Surrogate-model predictions

{"formula": "MgO", "sg": "Fm-3m", "case": "C on the Mg site next to C replacing an O atom", "xc": "estimated HSE06", "binding energy (positive if they attract) (between neutral defects) [eV]": 6.43}
{"formula": "polar orthorhombic HfO2", "case": "interstitial Fe beside the O vacancy", "xc": "ML-estimated HSE06", "remark": "shallow levels aren't counted", "thermodynamic +5/+4 level above the valence band [eV]": 1.3}
{"formula": "4H-SiC", "case": "Bi in place of one Si atom next to P in place of one C atom", "xc": "ML-predicted HSE06", "binding energy (positive if they attract) (Bi_Si(+1) + P_C(+1) → Bi_Si–P_C(+2)) [eV]": -0.66}
{"formula": "2H-AlN", "case": "Hf_Al-Mn_Al complex", "xc": "ML-predicted HSE06", "remark": "shallow levels aren't counted", "charge transition level (+1/0) below the conduction band minimum [eV]": 3.85}
{"formula": "monoclinic ZrO2", "case": "Zr substituting for O adjacent to one Al atom in place of a host Zr atom", "xc": "ML-predicted HSE06", "binding energy (attraction positive) for Al_Zr(-1) + Zr_O(+1) → Al_Zr–Zr_O(0) [eV]": 2.06}
{"formula": "silicon", "case": "Te on Si's site next to interstitial Mn", "xc": "ML-HSE06", "remark": "shallow levels aren't counted", "+2/+1 charge-state transition energy above the VBM [eV]": 0.3}
{"formula": "β-Ga2O3", "case": "substitutional Na on the Ga site and the O interstitial side by side", "xc": "estimated HSE06", "neutral binding energy [eV]": 1.97}
{"formula": "zinc-blende GaAs", "sg": "F-43m", "case": "single F atom replacing As as a nearest neighbour of the B-on-Ga substitution", "xc": "ML-HSE06", "neutral binding energy [eV]": 0.47}
{"formula": "wurtzite GaN", "case": "S_N-Sr_Ga complex", "xc": "ML-HSE06", "binding energy of the 0 complex [eV]": 0.39}
{"formula": "cubic InP", "sg": "F-43m", "case": "single Mg atom replacing In next to a single B atom replacing In", "xc": "ML-estimated HSE06", "binding energy with pair and constituents neutral [eV]": 0.02}
{"formula": "zinc-blende BAs", "case": "complex of S substituting for As and a C interstitial", "xc": "ML-predicted HSE06", "fixed-charge binding energy for S_As(+1) + C_i(0) → S_As–C_i(+1) [eV]": 0.73}
{"formula": "zinc-blende GaP", "case": "complex of F at a site normally held by P and one Ge atom in place of a host Ga atom at nearest-neighbour separation", "xc": "estimated HSE06", "pair binding energy (F_P(+1) + Ge_Ga(+1) → F_P–Ge_Ga(+2)) [eV]": -0.04}
{"formula": "low quartz (SiO2)", "case": "nearest-neighbour pair of interstitial Cu and the As_Si substitutional defect", "xc": "estimated HSE06", "binding energy (positive if they attract) (Fermi level at the conduction band's bottom) [eV]": 0.26}
{"formula": "β-Si3N4", "case": "Li_Si substitution paired with a Na atom occupying a Si site", "xc": "estimated HSE06", "binding energy (Fermi level at the valence band's top) [eV]": 2.36}
{"formula": "Al2O3", "sg": "C2/m", "case": "Te hopping via vacancies, θ-phase, on O's site, paired with a vacancy of O, charge +2", "xc": "ML-estimated r2SCAN", "long-range migration barrier [eV]": 2.94}
{"formula": "zinc-blende SiGe", "case": "nearest-neighbour pair of the K-on-Ge substitution and one N atom in place of a host Si atom, an ordered alloy", "xc": "ML-HSE06", "remark": "shallow levels aren't counted", "0/-1 level, VBM-referenced [eV]": 0.54}
{"formula": "wurtzite ZnO", "sg": "P63mc", "case": "nearest-neighbour configuration of substitutional Sc on the Zn site and the V_Zn defect", "xc": "ML-HSE06", "neutral complex dissociation energy [eV]": 2.54}
{"formula": "hexagonal La2O3", "case": "Sc-on-La substitution in the first coordination shell of the O_i defect", "xc": "ML-HSE06", "binding energy for Sc_La(0) + O_i(0) → Sc_La–O_i(0) [eV]": 0.27}
{"formula": "rutile SnO2", "case": "nearest-neighbour configuration of N at an interstitial site and substitutional Hf on the Sn site", "xc": "surrogate HSE06", "remark": "shallow levels aren't counted", "transition level for 0/-1 relative to the VBM [eV]": 2.41}
{"formula": "rhombohedral LaAlO3", "sg": "R-3c", "case": "Cl substituting for O adjacent to Cr at an interstitial site", "xc": "ML-estimated HSE06", "remark": "shallow levels aren't counted", "+1/0 level relative to the VBM [eV]": 4.88}
{"formula": "InGaZnO4", "sg": "P2/m", "case": "Al_Ga-Sc_In complex, an ordered alloy", "xc": "ML-estimated HSE06", "binding energy (positive if they attract) (Al_Ga(0) + Sc_In(+1) → Al_Ga–Sc_In(+1)) [eV]": 0.01}
{"formula": "BN", "sg": "F-43m", "case": "Cl on N's site next to interstitial vanadium (V, which isn't a vacancy)", "xc": "ML-HSE06 hybrid DFT", "binding energy (positive if they attract) (Cl_N(+1) + vanadium_i(0) → Cl_N–vanadium_i(+1)) [eV]": 2.52}
{"formula": "rutile GeO2", "case": "carbon replacing a germanium atom next to tungsten in place of one germanium atom", "xc": "ML-HSE06", "remark": "shallow levels aren't counted", "thermodynamic charge transition level (+1/0) from the valence band [eV]": 3.18}
{"formula": "HfZrO4", "sg": "Pc", "case": "one Cu atom in an interstitial position next to an empty Hf lattice site, an ordered alloy", "xc": "ML-estimated HSE06", "association energy for v_Hf(0) + Cu_i(+2) → v_Hf–Cu_i(+2) [eV]": 1.9}
{"formula": "C", "sg": "Fd-3m", "case": "Zr in interstitial configuration with charge +1, diamond-cubic", "xc": "ML-r2SCAN", "migration barrier [eV]": 2.44}
{"formula": "zinc-blende AlAs", "sg": "F-43m", "case": "Sr_Al-Zn_Al pair", "xc": "surrogate HSE06", "remark": "shallow levels aren't counted", "ε(-1/-2) above the valence band maximum [eV]": 0.93}